Read every value below as a machine-learned estimate of what the stated method would give, not as a calculation or measurement. Some random noise has been added.

This section concerns the Au(001)/ζ-Fe2N-type W2C(101) interface with 10.6 atoms of B per square nanometre (remark: not checked against measurements), whose interfacial work of separation (both surfaces relaxed, impurity retained by the one that binds it more strongly) in estimated r2SCAN is 1.36 J/m².
Going by estimated r2SCAN+rVV10, the relaxed work of separation for ζ-Fe2N-type W2C(111) covered first with 13.2 B atoms per square nanometre and then with Pd(001) (remark: this method has passed no lab check, and failed one on pairs that react) should be about 3.65 J/m2.
Our estimated r2SCAN estimate of the relaxed work of separation for the interface between Ta(110) and B-type pentoxide-type Ta2O5(100) containing 7.5e14 atoms/cm² of C (remark: not checked against measurements) is 0.9 J/m2.
System: the Tl(0001)/SnO2-ended BaSnO3(001) (cubic perovskite structure) stack with an amount of H equivalent to 0.27 ML between the layers (remark: this method failed a lab check: a work of adhesion's change between two substrates); functional: estimated r2SCAN+rVV10; relaxed separation energy per unit area: about 0.8 J/m2.
Our estimated r2SCAN estimate of the relaxed work of adhesion for Cr(110) bonded to rock salt-type NaF(001) with 3.2 H atoms per square nanometre in between (remark: not checked against measurements) is about 0.1 J/m².
For the relaxed interfacial work of separation of W(110) bonded to CaZrO3(001) (orthorhombic perovskite structure) with S at a coverage of 0.50 ML in between (remark: this method failed a lab check: a work of adhesion's change between two substrates), estimated r2SCAN+rVV10 yields about 0.3 J/m2.
With exchange and correlation described by estimated r2SCAN+rVV10, the relaxed separation work for Ta(110) on tetragonal zirconia-type ZrO2(001) with 3.9 atoms/nm² of Cl between them (remark: this method failed a lab check: a work of adhesion's change between two substrates) is about 0.50 J/m2.
Estimated separation energy per unit area (after relaxation, impurity kept on the side that minimizes the energy) for a film of Bi(0001) on W-ended tungsten carbide-type WC(0001) with 3.4 atoms of O per square nanometre at the interface (remark: not checked against measurements) (estimated r2SCAN): 0.68 J/m2.
Within the estimated r2SCAN approximation, the relaxed separation work (lower of the values for leaving the impurity on the film or on the substrate) for the In(101)-on-B-type pentoxide-type Ta2O5(111) interface carrying H at 3.0 atoms per nm² (remark: not checked against measurements) takes the value 0.4 J/m2.
Within estimated r2SCAN+rVV10, the relaxed work of separation (cost per unit area of detaching the film, with the impurity on the more favourable face) for Pt(111) on lithium niobate-type LiNbO3(11-20) with 0.83 ML of F between them (remark: this method failed a lab check: a work of adhesion's change between two substrates) comes to 1.4 J/m2.
